ML estimates for real and hypothetical materials (not calculations):

According to ML-r2SCAN+rVV10, R-3m CdCN2(01-12) on P-4m2 InGaP2(001) [zincblende (100)] (remark: this method failed a lab check) has a separation work of 0.72 J/m2.

According to ML-r2SCAN+rVV10, orthorhombic Ca3SiO (100) deposited on cubic SrTiO3 (100), fit 2 (remark: this method failed a lab check) has a separation work of 1.75 J/m2.

At the ML-r2SCAN+rVV10 level, marcasite-type CuSe2 (010) deposited on cubic BaZrO3 (110), fit 2 (remark: this method failed a lab check) shows a separation work of 0.60 J/m2.

According to ML-r2SCAN+rVV10, cubic KMgF3 (110) deposited on loellingite FeAs2 (101) (remark: this method failed a lab check) has a separation work of 0.57 J/m2.